Estimates from a network trained on simulations for materials that may not exist (not calculations).

rhombohedral Bi22CdMgO42P2 [R3, No. 146]
functional: ML-hybrid DFT (HSE06)
estimated energy gap: 1.79 eV

rhombohedral Li4NNb3O12 [R3, No. 146], Li_N center
functional: ML-hybrid DFT (HSE06)
remark: further charges may be stable
charge-state transition level (1+/0) referenced to the VBM: 1.71 eV

Zn0.5Cd0.5Se0.5Te0.5/InAs0.4375P0.5625 on AlAs(001)
functional: ML-HSE06 + SOC
remark: this method failed a lab check
hole barrier from Zn0.5Cd0.5Se0.5Te0.5 into InAs0.4375P0.5625: -0.03 eV

a-Ca0.9Hf0.1O1.1/GaN insulator-semiconductor interface
functional: ML-r²SCAN with hybrid band edges
remark: a learned potential made the glass; this method failed a lab check
conduction band discontinuity (Ca0.9Hf0.1O1.1 minus GaN): 1.15 eV

Ge11Si15As19Te23Se32 glass (at.%)
functional: ML-r²SCAN+D3
remark: a learned potential made the glass
estimated electronic gap not counting tail states: 1.44 eV

orthorhombic CsLi2Se4Ta(010) [Ama2, No. 40]
functional: ML-r²SCAN+rVV10
E_vac − E_VBM: 5.10 eV

CuAu-ordered AlCuS2, Si_Al center
functional: ML-DD-RSH-CAM
remark: further charges may be stable
charge-state transition level (1+/0) referenced to the VBM: 2.68 eV

tetragonal Cl5FHfKTl [I4mm, No. 107]
functional: ML-r²SCAN+rVV10
hole mass: 1.59 m_0

tetragonal Al2Ru6Sn2TiZn [P4/mmm, No. 123]
functional: ML-r²SCAN+rVV10
B0: 223 GPa

rhombohedral AgF6Ge [R3, No. 146], at T = 300 K
functional: ML-DFT (r2SCAN)
κL (isotopically pure): 2.31 W m⁻¹ K⁻¹

Ni3Sb/AlGaN2(000-1) stack
functional: ML-r²SCAN with HSE06 band edges
remark: this method failed a lab check
φBn: 2.47 eV

cubic BaMoO6RbSc [F-43m, No. 216]
functional: ML-hybrid DFT (HSE06)
static k value: 55.7

Y2NiSnSe6 [P21/c], Se vacancy
functional: ML-DD-RSH-CAM
remark: further charges may be stable
charge-state transition level (1+/0) referenced to the VBM: 0.84 eV

monoclinic C11H18F3NO3 [P21/m, No. 11]
functional: ML-r²SCAN+rVV10
estimated energy gap: 4.95 eV

Pb(001) deposited on Pd2Si(0001) (Fe2P type)
functional: ML-r²SCAN+rVV10
remark: this method failed a lab check
work of separation: 1.68 J/m2

tetragonal Mg2Sb4SiSn [I-4, No. 82], Al_Sn center, at the chemical potential limit most favorable to the defect
functional: ML-r²SCAN+rVV10 with HSE06 band edges
remark: further charges may be stable
formation energy (EF = Eg/2): 0.11 eV

cubic Li3NbS4(331) [P-43m, No. 215]
functional: ML-DFT (r2SCAN)
E_vac − E_VBM: 5.60 eV

tetragonal In3MgPd2(100) [P-4m2, No. 115]
functional: ML-DFT (r2SCAN)
surface energy: 0.90 J/m2

monoclinic Ag2O3Ti [C2/c, No. 15]
functional: ML-r²SCAN+U
shear elastic modulus: 18.4 GPa

BaGd13C3O2 [P4/mmm]
functional: ML-r²SCAN+rVV10
estimated energy gap: 0.00 eV

monoclinic La4N2Se3 [C2/c, No. 15], at T = 300 K
functional: ML-DFT (r2SCAN)
κL (isotopically pure): 2.17 W m⁻¹ K⁻¹

orthorhombic AlBiSe3 [Ama2, No. 40]
functional: ML-r²SCAN+rVV10
E_form: -0.69 eV/atom

Ta2Ru4ZnSi [R-3m], (10-17) surface
functional: ML-DFT (r2SCAN)
electron work function: 4.39 eV

cubic MgNiSn [F-43m, No. 216], single Sn ↔ Mg site swap, charge: 0
functional: ML-DFT (r2SCAN)
E_f (close antisite pair): 1.08 eV

(Al2O3)0.306(SiO2)0.507(Ta2O5)0.134(Y2O3)0.052 glass
functional: ML-DFT (r2SCAN)
remark: a learned potential made the glass
formation energy E_f: -3.05 eV/atom

triclinic CuNiPd9TaTi6 [P-1, No. 2]
functional: ML-DFT (r2SCAN)
B0: 177 GPa

La3PdO [P4/mmm]
functional: ML-DFT (r2SCAN)
shear elastic modulus: 24.3 GPa

orthorhombic InMg2N4Pa [Pmn21, No. 31]
functional: ML-DFT (r2SCAN)
optical dielectric constant: 5.90

Ge8As34Te16Se42 glass (at.%)
functional: ML-r²SCAN+rVV10
remark: a learned potential made the glass
E-modulus: 16.5 GPa

tetragonal Eu2FGaSe3 [P4/nmm, No. 129]
functional: ML-hybrid DFT (HSE06)
estimated energy gap: 0.81 eV

tetragonal BaO6SrTeZn [P4/nmm, No. 129], Sr_i diffusion, ion charge: 2, path: the easiest
functional: ML-r²SCAN+rVV10 on a learned potential's paths
migration energy barrier: 1.07 eV

rhombohedral Ba3O9Pt2 [R-3c, No. 167]
functional: ML-DFT (r2SCAN)
plasma frequency: 0.84 eV